All results below come from a machine-learned surrogate that estimates what the named method would give; none is a calculation or measurement. Some random noise has been added.

System: a defect pair in SiGe with Fe occupying one Si site next to an extra H atom between lattice sites; functional: ML-HSE06; binding energy (energy released when two neutral defects form a neutral pair): about 2.2 eV.
What does ML-r2SCAN give for the interfacial work of separation (both surfaces relaxed, impurity retained by the one that binds it more strongly) of the interface between Ba(110) and TiC(110) (rock salt structure) containing an amount of F equivalent to 1 ML (remark: not checked against measurements)? 2.0 J/m2.
Evaluating the relaxed separation work for an overlayer of Pt(111) on rhombohedral oxyfluoride-type YOF(0001) with 0.62 ML of S at the buried interface (remark: not checked against measurements) with ML-r2SCAN gives about 0.1 J/m².
The table lists the ML-HSE06 neutral binding energy (referenced to the two isolated neutral defects, positive if pairing is favoured) for Hf on the Zn sublattice and a vacant Zn site in adjacent positions in the ZnSe (F-43m) lattice as 3.1 eV.
We consider SiGe, ordered as zinc blende (the real alloy is random) with substitutional Pd on the Ge site sitting right next to Be occupying one Ge site, for which the ML-HSE06 neutral complex binding energy is 0.4 eV.
